We used a machine-learned model to estimate what the named method would give for every value below; these are not calculations or measurements. Some random noise has been added.

In this work, the neutral complex binding energy for the Ta interstitial paired with an interstitial Li atom at nearest-neighbour distance in silicon at the estimated HSE06 level is 1.0 eV.
The value we adopt for the estimated HSE06 neutral-pair binding energy (positive when the pair is more stable than its separate neutral parts) of the 1NN complex of one Al atom adsorbed on the sheet with B substituting for W in monolayer WSe2 is about 3.6 eV.
Checked the estimated HSE06 interstitial detachment energy (cost of moving the added interstitial far from the cluster, all species neutral) for an interstitial F atom held at the CV complex in silicon and got 2.9 eV.
For Ag at a site normally held by W and the Bi-on-Se substitution on neighbouring sites in bulk 2H-WSe2, the neutral-pair binding energy (positive when the pair is more stable than its separate neutral parts) at the estimated HSE06 level of theory is 0.99 eV.
The table lists the estimated HSE06 neutral binding energy (referenced to the two isolated neutral defects, positive if pairing is favoured) for a pair of adjacent defects in zinc-blende InP comprising the Te-on-P substitution and one B atom in place of a host In atom as 0.84 eV.
The estimated r2SCAN number for the work of separation (relaxed, with the impurity staying on whichever surface gives the lower energy) of Ti-ended Ti2AlN(0001) (211 MAX structure) coated with Ta(110), with 5.2e14 atoms/cm² of N at the boundary (remark: not checked against measurements) is 5.06 J/m².
Within estimated HSE06, the binding energy for a complex of S at an interstitial site and F at a site normally held by O at nearest-neighbour separation in rock-salt MgO (remark: all defects neutral) comes to 5.25 eV.
The predicted pairwise binding energy for rutile GeO2 with a single As atom replacing Ge sitting right next to Pt at a site normally held by Ge (remark: all defects neutral), using estimated HSE06, is 2.56 eV.
Method: estimated HSE06; property: interstitial detachment energy (cost of moving the added interstitial far from the cluster, all species neutral); structure: one vanadium atom in an interstitial position trapped by a cluster of one Zn substituted next to a vacancy in Si; value: 3.1 eV.
The entry for an interstitial Zn atom added to a vacancy decorated with four Se on adjacent substitutional sites in silicon records the estimated HSE06 sequential binding energy (energy with which the preformed neutral cluster holds one further neutral interstitial) as about 0.9 eV.
